Values estimated by a neural network for materials that may not exist

formula  theory  remark  E [GPa]
glassy Fe₆Ca₃Zr  ML-r2SCAN  a learned potential made the glass; the modulus is about 15% above a fully relaxed glass's  48.8
K–Hf–Y–O glass (19.9 at.% K, 18.6 at.% Hf, 5.8 at.% Y and 55.8 at.% O)  ML-r2SCAN+rVV10  a learned potential made the glass  63
SiCN:H glass (21 at.% Si, 31 at.% C, 29 at.% N and 19 at.% H, 2.897 g/cm3)  ML-r2SCAN+rVV10  a learned potential made the glass  281
amorphous Ga57Ta30Al13  ML-r2SCAN  a learned potential made the glass; the modulus is about 15% above a fully relaxed glass's  121
Zr–Hf–P–O glass (23.2 at.% Zr, 5.9 at.% Hf, 3.6 at.% P and 67.3 at.% O)  ML-r2SCAN+rVV10  a learned potential made the glass  127
amorphous N64Ge27Ca9 oxide  ML-r2SCAN+rVV10  a learned potential made the glass  40.8
Zn–In–Ga–O glass (20.3 at.% Zn, 15 at.% In, 8.8 at.% Ga and 55.9 at.% O)  ML-r2SCAN+rVV10  a learned potential made the glass  100
Nb–Hf–Si–O glass (10.7 at.% Nb, 10.7 at.% Hf, 10.1 at.% Si and 68.5 at.% O)  ML-r2SCAN+rVV10  a learned potential made the glass  81